Rough figures, taken from calculations and perturbed at random

Calculations on indium on the gallium site paired with a vacant gallium site in β-Ga2O3 [C2/m] with approximate HSE06 (remark: In_Ga–v_Ga(+1) can rearrange into a lower defect; In_Ga–v_Ga can rearrange into a lower defect; the host may rearrange around In_Ga–v_Ga(+1)) yield a (+/0) defect level above the top of the valence band of 0.53 eV.
Calculations on aluminum on the zinc site paired with a vacant zinc site in sphalerite (ZnS) with approximate HSE06 (remark: the host may rearrange around Al_Zn–v_Zn(+1)) yield a (+/-) defect level above the top of the valence band of 0.89 eV.
Calculations on O on N's site next to a vacancy of Si in Si2N2O [Cmc21] with approximate HSE06 (remark: O_N–v_Si can rearrange into a lower defect) yield an acceptor ionization energy (0/-) of 2.31 eV.
Calculations on germanium on the aluminum site paired with titanium on the aluminum site in alpha-Al2O3 with approximate HSE06 yield a (2+/+) defect level above the top of the valence band of 3.07 eV.